Estimated by a model fitted to DFT

monoclinic Ga2O3, molybdenum-on-gallium substitution adjacent to a sodium interstitial | estimated HSE | complex binding energy for Mo_Ga•• + Na_i• -> (Mo_Ga-Na_i)••• (positive means attraction): -0.7 eV
alpha-Al2O3 [R-3c], cadmium-on-aluminum substitution adjacent to a magnesium-on-aluminum substitution | surrogate HSE | complex binding energy for Cd_Al× + Mg_Al′ -> (Cd_Al-Mg_Al)′ (positive means attraction): 0.22 eV
monoclinic ZrO2 [P21/c], S on O's site next to interstitial Na | ML-HSE | complex binding energy for EF at the CBM (positive means attraction): 0.37 eV
wurtzite ZnO, germanium-on-zinc substitution adjacent to an antimony-on-zinc substitution | estimated HSE | complex binding energy for Ge_Zn•• + Sb_Zn••• -> (Ge_Zn-Sb_Zn)••••• (positive means attraction): -2.28 eV
bixbyite In2O3 [Ia-3], F on O's site next to interstitial O | estimated HSE | complex binding energy for EF at midgap (positive means attraction): 0.21 eV
cubic ZnTe, cobalt interstitial adjacent to a chromium interstitial | ML-predicted HSE | complex binding energy for Co_i• + Cr_i× -> (Co_i-Cr_i)• (positive means attraction): 0.37 eV
C [Fd-3m], Sc on C's site next to interstitial N | estimated HSE | complex binding energy for Sc_C× + N_i• -> (Sc_C-N_i)• (positive means attraction): 3.11 eV
cubic Y2O3 [Ia-3], Al on Y's site next to interstitial C | ML-estimated HSE | complex binding energy for neutral pair from neutral constituents (positive means attraction): 1.19 eV
monoclinic HfO2 [P2_1/c], iodine-on-oxygen substitution adjacent to an yttrium-on-hafnium substitution | ML-HSE | complex binding energy for I_O••••• + Y_Hf′ -> (I_O-Y_Hf)•••• (positive means attraction): 1.55 eV
beta-Si3N4 [P6_3/m], boron-on-silicon substitution adjacent to a zirconium-on-silicon substitution | surrogate HSE | complex binding energy for neutral pair from neutral constituents (positive means attraction): 0.45 eV
Cu2O [Pn-3m], F on O's site next to interstitial Be | ML-estimated HSE | complex binding energy for F_O× + Be_i• -> (F_O-Be_i)• (positive means attraction): 1.58 eV
cubic AlAs, lithium-on-aluminum substitution adjacent to a magnesium-on-aluminum substitution | surrogate HSE | complex binding energy for neutral pair from neutral constituents (positive means attraction): 0.25 eV
wurtzite GaN, lanthanum-on-gallium substitution adjacent to a sulfur-on-nitrogen substitution | estimated HSE | complex binding energy for La_Ga× + S_N• -> (La_Ga-S_N)• (positive means attraction): -0.11 eV
alpha-quartz SiO2 [P3_221], potassium-on-silicon substitution adjacent to a potassium interstitial | ML-predicted HSE | complex binding energy for neutral pair from neutral constituents (positive means attraction): 8.06 eV
ZnGaInO4 [P2/m], antisite gallium on the oxygen sublattice adjacent to a germanium-on-zinc substitution, an ordered alloy | ML-HSE | complex binding energy for Ga_O••• + Ge_Zn•• -> (Ga_O-Ge_Zn)••••• (positive means attraction): -1.6 eV
diamond-cubic Ge, substitutional nitrogen adjacent to substitutional zinc | ML-HSE | complex binding energy for N_Ge• + Zn_Ge′′ -> (N_Ge-Zn_Ge)′ (positive means attraction): 1.41 eV
3C-SiC [F-43m], Ba on C's site next to P on Si's site | ML-HSE | complex binding energy for Ba_C′ + P_Si• -> (Ba_C-P_Si)× (positive means attraction): 1.74 eV
zinc blende SiGe, nickel-on-germanium substitution adjacent to antisite silicon on the germanium sublattice, an ordered alloy | ML-predicted HSE | complex binding energy for Ni_Ge′ + Si_Ge× -> (Ni_Ge-Si_Ge)′ (positive means attraction): 0.17 eV
2H-MoS2 [P63/mmc], C on Mo's site next to Zr on Mo's site | ML-HSE | complex binding energy for EF at the CBM (positive means attraction): -0.67 eV
anatase TiO2 [I4_1/amd], iron-on-titanium substitution adjacent to an iron interstitial | surrogate HSE | complex binding energy for Fe_Ti′′ + Fe_i• -> (Fe_Ti-Fe_i)′ (positive means attraction): 0.53 eV
cubic Sc2O3 [Ia-3], sulfur-on-oxygen substitution adjacent to an oxygen vacancy | ML-estimated HSE | complex binding energy for S_O•••• + V_O•• -> (S_O-V_O)•••••• (positive means attraction): -1.52 eV
c-BN, potassium-on-boron substitution adjacent to a phosphorus-on-nitrogen substitution | ML-estimated HSE | complex binding energy for K_B• + P_N× -> (K_B-P_N)• (positive means attraction): 2.54 eV
wurtzite BeO, fluorine-on-oxygen substitution adjacent to a vanadium interstitial | estimated HSE | complex binding energy for F_O• + vanadium_i′ -> (F_O-vanadium_i)× (positive means attraction): 2.6 eV
ZrHfO4 [Pc], lithium-on-zirconium substitution adjacent to a zirconium vacancy, an ordered alloy | ML-estimated HSE | complex binding energy for Li_Zr′′′ + V_Zr′′′′ -> (Li_Zr-V_Zr)′′′′′′′ (positive means attraction): -1.24 eV
alpha-CaF2, iodine-on-fluorine substitution adjacent to an yttrium-on-calcium substitution | ML-HSE | complex binding energy for I_F× + Y_Ca′ -> (I_F-Y_Ca)′ (positive means attraction): 1.06 eV
quartz-type GeO2, gallium-on-oxygen substitution adjacent to a hydrogen interstitial | estimated HSE | complex binding energy for neutral pair from neutral constituents (positive means attraction): 3.62 eV
zinc blende InP, tantalum-on-indium substitution adjacent to an indium vacancy | ML-estimated HSE | complex binding energy for Ta_In•• + V_In′′′ -> (Ta_In-V_In)′ (positive means attraction): 1.91 eV
zircon-type HfSiO4, scandium-on-hafnium substitution adjacent to a titanium-on-hafnium substitution | ML-predicted HSE | complex binding energy for Sc_Hf× + Ti_Hf× -> (Sc_Hf-Ti_Hf)× (positive means attraction): 0.09 eV
c-Si, substitutional carbon adjacent to a beryllium interstitial | ML-estimated HSE | complex binding energy for C_Si× + Be_i• -> (C_Si-Be_i)• (positive means attraction): 0.37 eV
wurtzite AlN [P63mc], Ga on Al's site next to P on Al's site | surrogate HSE | complex binding energy for Ga_Al× + P_Al•• -> (Ga_Al-P_Al)•• (positive means attraction): 0.01 eV
ZB GaAs, phosphorus-on-gallium substitution adjacent to a chromium interstitial | ML-predicted HSE | complex binding energy for neutral pair from neutral constituents (positive means attraction): 0.96 eV
Si2N2O [Cmc21], O on N's site next to interstitial N | ML-estimated HSE | complex binding energy for O_N• + N_i′ -> (O_N-N_i)× (positive means attraction): 2.69 eV